Surrogate-model predictions

ML-HSE06 hybrid DFT predicts that sodium on the hafnium site next to scandium on the hafnium site in monoclinic HfO₂ has a complex binding energy for EF at the CBM (positive = bound) of -0.55 eV.